Estimated by a model fitted to DFT

4H-SiC, K_i-N_i complex; surrogate HSE06; reaction energy gain for K_i(+1) + N_i(0) → K_i–N_i(+1): 0.57 eV
monoclinic ZrO2, nearest-neighbor pair of a copper atom at an interstitial site and a V_Zr vacancy; estimated HSE06; binding energy with pair and constituents neutral: 6.19 eV
diamond, carbon atom at an interstitial site paired with an extra, interstitial chlorine atom; ML-HSE06 (remark: shallow levels aren't counted); 0/-1 ionization level above the VBM: 3.82 eV
wurtzite ZnO, Re on the Zn site paired with a Sn_Zn substitution; surrogate HSE06 (remark: shallow levels aren't counted); ε(+4/+3) referenced to the valence band edge: 1.16 eV